{"compound": "a-Al0.41Hf0.32La0.17Zr0.1O1.71", "method": "ML-r2SCAN+rVV10", "remark": "a learned potential made the glass", "density [g/cm^3]": 6.3}
{"compound": "amorphous Co0.53Y0.4B0.07 alloy", "method": "ML-DFT (r2SCAN)", "remark": "a learned potential made the glass", "density [g/cm^3]": 6.0}
{"compound": "a-Ge0.25Si0.48Te0.07Se0.2", "method": "ML-r2SCAN+rVV10", "remark": "a learned potential made the glass", "density [g/cm^3]": 3.9}
{"compound": "a-Nb0.67Ti0.25Ta0.08O2.37", "method": "ML-r2SCAN+rVV10", "remark": "a learned potential made the glass", "density [g/cm^3]": 4.5}